Surrogate-model predictions

crystal & method & ideal work of separation [J m-2] \\
\hline
lithium telluride (111) deposited on rubidium hexachloroplatinate (111) & ML-estimated r²SCAN+rVV10 & 0.38 \\
R-3m RbDyS2(0001) on Fm-3m ZrO2(111) & ML-estimated r²SCAN+rVV10 & 0.2 \\